Output of a DFT surrogate for materials that may not exist (not first-principles results):

When amorphous Si0.7Zr0.3O1.45N0.36 on 4H-SiC is calculated with ML-r2SCAN with hybrid band edges (remark: a learned potential made the glass; this method failed a lab check), the conduction-edge offset (Si0.7Zr0.3O1.45N0.36 relative to 4H-SiC) is 1.54 eV.